Estimates for ideal, clean interfaces

{"compound": "film of RhTe(10-10) on TiSi₂(001) [Fddd]", "method": "surrogate r2SCAN+rVV10", "work per unit area to separate the interface into two free surfaces [J m⁻²]": 2.06}
{"compound": "P6/mmm LaCu2(0001) on Pmmn Ag3Sn(001)", "method": "surrogate r2SCAN+rVV10", "work per unit area to separate the interface into two free surfaces [J m⁻²]": 2.02}
{"compound": "film of Ir(100) on Ag(111)", "method": "surrogate r2SCAN+rVV10", "work per unit area to separate the interface into two free surfaces [J m⁻²]": 3.43}
{"compound": "film of Ti(10-10) on PtCoO₂(0001)", "method": "surrogate r2SCAN+rVV10", "work per unit area to separate the interface into two free surfaces [J m⁻²]": 7.8}
{"compound": "film of Mg(10-10) on Cr₂AlC(0001)", "method": "surrogate r2SCAN+rVV10", "work per unit area to separate the interface into two free surfaces [J m⁻²]": 2.92}
{"compound": "Pnma AlO2H(100) on Fm-3m PbS(110)", "method": "surrogate r2SCAN+rVV10", "work per unit area to separate the interface into two free surfaces [J m⁻²]": 0.51}
{"compound": "film of GaAs(100) on Cu₂WS₄(001)", "method": "surrogate r2SCAN+rVV10", "work per unit area to separate the interface into two free surfaces [J m⁻²]": 0.5}
{"compound": "film of Na(110) on PtAl(110)", "method": "surrogate r2SCAN+rVV10", "work per unit area to separate the interface into two free surfaces [J m⁻²]": 1.67}
{"compound": "film of Tc(0001) on ZrTe₅(010)", "method": "surrogate r2SCAN+rVV10", "work per unit area to separate the interface into two free surfaces [J m⁻²]": 1.42}
{"compound": "P-6m2 WC(10-11) on I4/mcm W2B(101)", "method": "surrogate r2SCAN+rVV10", "work per unit area to separate the interface into two free surfaces [J m⁻²]": 6.1}
{"compound": "film of Y₂C(0001) on Ca₂Sn(001)", "method": "surrogate r2SCAN+rVV10", "remark": "this method failed a lab check: work of separation", "work per unit area to separate the interface into two free surfaces [J m⁻²]": 1.32}
{"compound": "film of LuRh₂(110) on Al(100)", "method": "surrogate r2SCAN+rVV10", "work per unit area to separate the interface into two free surfaces [J m⁻²]": 4.27}
{"compound": "film of Sb₂Te₃(0001) on InAs(111)A", "method": "surrogate r2SCAN+rVV10", "work per unit area to separate the interface into two free surfaces [J m⁻²]": 0.37}
{"compound": "film of AlInN₂(010) [wurtzite (10-10)] on BaMg₂P₂(10-11)", "method": "surrogate r2SCAN+rVV10", "work per unit area to separate the interface into two free surfaces [J m⁻²]": 1.18}
{"compound": "film of Ta₂B(101) on tetragonal YSi₂(103)", "method": "surrogate r2SCAN+rVV10", "work per unit area to separate the interface into two free surfaces [J m⁻²]": 3.89}
{"compound": "film of CrSb(10-10) on CaSb₂O₆(10-12)", "method": "surrogate r2SCAN+rVV10", "remark": "this method failed a lab check: work of separation", "work per unit area to separate the interface into two free surfaces [J m⁻²]": 1.57}